A fitted model's guesses for possibly hypothetical materials:

crystal, symmetry, case, method, remark, result
amorphous Bi74La26 oxynitride with 50% N, -, -, ML-r2SCAN+rVV10, a learned potential made the glass, formation energy -1.19 eV/atom
melt-quenched amorphous HfSbSe (atomic ratio Hf:Sb:Se = 27:41:32), -, -, ML-r2SCAN+rVV10, a learned potential made the glass, formation energy -0.60 eV/atom
Zn (0001)/Pb-terminated PbTiO3 (100) (tetragonal perovskite type) stack, -, -, ML-r2SCAN+rVV10, this method failed a lab check, work of separation 0.58 J m⁻²
"a-HfO2 covered by Ta3Mo, with 4.5 interfacial O atoms per nm²", -, -, ML-r2SCAN, a learned potential made the glass, unrelaxed interfacial separation energy per unit area 3.38 J m⁻²
film of trigonal La2O3 (0001) on tetragonal AgLaOS (102), -, -, ML-r2SCAN+rVV10, this method failed a lab check, work of separation 1.08 J m⁻²
amorphous Pb76Al15Fe9 oxide, -, -, ML-r2SCAN with HSE06's shift, a learned potential made the glass; this method failed a lab check, estimated Tauc gap energy ET 2.78 eV
orthorhombic Pr3Y2H5O10, "Pnma, no. 62", -, ML-r2SCAN, -, static dielectric constant 14.8
triclinic Cs6ScGaSb4, "P-1, no. 2", -, ML-r2SCAN, -, K0 11.9 GPa
orthorhombic GaTiSbO6, "Pbcn, no. 60", O_i center, ML-HSE06, further charges may be stable, (+/0) donor level above the valence band 1.34 eV
orthorhombic SbVO5, "Pnma, no. 62", "single Sb ↔ V site swap, charge: 0", ML-r2SCAN, -, formation energy of a pair of neighbouring anti-site defects 2.07 eV
monoclinic NaZnTiNbO6, "Pc, no. 7", (010) slab, ML-r2SCAN, -, ionization potential 6.88 eV
amorphous Ni63Y24B13, -, -, ML-r2SCAN, a learned potential made the glass, gravimetric density 7.03 g/cm3
a-Sc0.8Ta0.2O1.7/4H-SiC interface, -, -, ML-r2SCAN with hybrid band edges, a learned potential made the glass; this method failed a lab check, "conduction band offset (CBO, the insulator relative to the semiconductor) 0.50 eV"
rhombohedral AcAlH6, "R-3m, no. 166", -, ML-r2SCAN, -, hole effective mass 0.84 mₑ
Ru (0001)/CdF2 (110) (fluorite type) stack, -, -, ML-r2SCAN+rVV10, this method failed a lab check, work of separation 1.32 J m⁻²
Bi2ZnZrO6, R3, Zn on Zr's site, ML-r2SCAN with HSE06 band edges, further charges may be stable, (0/-) acceptor level above the valence band 0.92 eV